Estimates from a network trained on simulations for possibly hypothetical materials:

formula	symmetry	case	theory	IP [eV]
NiPtTeO6	P-31c	(0001) surface, from the bulk band edges	ML-HSE	7.74